KGe3TaO9 (#188); ML-r2SCAN meta-GGA (remark: without LO-TO splitting); top zone-centre optical mode: 998 cm⁻¹
Sc5CuSb3 (scandium copper antimonide) (#193); ML-r2SCAN meta-GGA (remark: without LO-TO splitting); top zone-centre optical mode: 263 cm⁻¹
CaMg2WO6 (R3); ML-r2SCAN meta-GGA; r2SCAN-calculated ε_inf: 3.85
ZrCo4Sb (F-43m); ML-r2SCAN meta-GGA; predicted bandgap: 0.00 eV